Estimates for ideal, clean interfaces

Fddd RuGa2(001) on P42/nmc HfO2(101) was studied in surrogate r2SCAN+rVV10, where its work of separation per unit area equals 1.09 J/m².

Within surrogate r2SCAN+rVV10, a cubic LaTe (100)/rhombohedral Ni₃S₂ (101̄1) stack is found to have a work of separation per unit area of 1.63 J/m².

the Cu₃Au (111)/rutile-structured MgF₂ (100) interface was studied in surrogate r2SCAN+rVV10 (remark: this method failed a lab check: a work of adhesion's change between two substrates), where its interface separation energy equals 0.42 J/m².

Within surrogate r2SCAN+rVV10, P63/mmc AuSn(0001) on Fddd Ag2SO4(001) (remark: this method failed a lab check: work of separation) is found to have a work of separation per unit area of 0.87 J/m².

an orthorhombic BaPd (111)/fcc Al (111) stack was studied in surrogate r2SCAN+rVV10, where its work of separation per unit area equals 1.78 J/m².

Pnma Co2Si(101) on P6/mmm VB2(10-11) was studied in surrogate r2SCAN+rVV10, where its work of separation per unit area equals 4.45 J/m².

Within surrogate r2SCAN+rVV10, a D03 Fe₃Al (100)/orthorhombic ZrPtGe (101) stack is found to have a work of separation per unit area of 4 J/m².

an α-Pt₂Si (112)/trigonal HfSe₂ (0001) stack was studied in surrogate r2SCAN+rVV10 (remark: this method failed a lab check: work of separation), where its work of separation per unit area equals 0.55 J/m².

a cubic LaSe (100)/rock-salt NdTe (100) stack was studied in surrogate r2SCAN+rVV10, where its work of separation per unit area equals 1.3 J/m².

Within surrogate r2SCAN+rVV10, a fcc Al (110)/orthorhombic La₂TiO₅ (001) stack (remark: this method failed a lab check: work of separation) is found to have a work of separation per unit area of 1.65 J/m².

Within surrogate r2SCAN+rVV10, Fm-3m HfN(100) on P-3m1 Hf2N2S(0001) (remark: this method failed a lab check: work of separation) is found to have a work of separation per unit area of 2.32 J/m².

Within surrogate r2SCAN+rVV10, a cubic HfW₂ (111)/trigonal SrMg₂Sb₂ (0001) stack (remark: this method failed a lab check: work of separation) is found to have a work of separation per unit area of 2.69 J/m².